We used a machine-learned model to estimate what the named method would give for every value below; these are not calculations or measurements. Some random noise has been added.

As for the titanium-vacancy pair (Ti_i–V_S) in cubic zinc sulphide, the association energy (neutral defects, positive = bound) with surrogate HSE06 comes out at 2.9 eV.
Next is a layer of CoAl(110) on a substrate of Mo-terminated Mo₃Si(001) with a sheet density of 4.2e14 H atoms per cm² sandwiched between them (remark: not checked against measurements), where surrogate r2SCAN puts the relaxed interfacial work of separation at 2.5 J m-2.
[surrogate HSE06] The binding energy (positive if they attract) (between neutral defects) for a Pd substitutional on Ca complexed with a Ca vacancy in fluorite CaF₂ is 5.7 eV.
This section concerns the Cr interstitial next to the vanadium interstitial in rutile (TiO2), whose complex binding energy (isolated defects minus complex) for neutral pair from neutral constituents in surrogate HSE06 is -0.1 eV.
Evaluating the binding energy (positive if they attract) (between neutral defects) for a vacancy of Y next to Au on Y's site in cubic Y2O3 (Ia-3) with surrogate HSE06 gives about 0.8 eV.
Surrogate r²SCAN+rVV10 relaxed film-substrate work of separation for an overlayer of Ag(111) on baddeleyite-type ZrO₂(1̄11) with Al at a coverage of 0.89 ML at the buried interface (remark: this method failed a lab check: a work of adhesion's change between two substrates): 1.4 J m-2.
Evaluating the binding energy for neutral pair from neutral constituents (isolated defects minus complex) for a La-for-Ge substitution adjacent to an interstitial S atom (La_Ge–Sᵢ) in α-quartz germanium(IV) oxide with surrogate HSE06 gives 2.8 eV.
For Zn on Si's site next to interstitial Mo in diamond cubic Si (Fd-3m), we find the surrogate HSE06 pairing energy (isolated defects minus complex) for neutral pair from neutral constituents to be 2.11 eV.
System: Mn on Ge's site next to interstitial N in zinc-blende SiGe (F-43m, an ordered alloy); functional: surrogate HSE06; Eb (neutral defects, positive means attraction): about 1.81 eV.
